Estimates for ideal, clean interfaces

estimated r2SCAN+rVV10 gives Fm-3m Pd(111) on P42/mnm MnF2(110) (remark: this method failed a lab check: work of separation) a work of separation per unit area of 0.75 J/m2.
estimated r2SCAN+rVV10 predicts that cubic HfRu (111) with a body-centered cubic W (111) overlayer has a work of separation per unit area of 6.97 J/m2.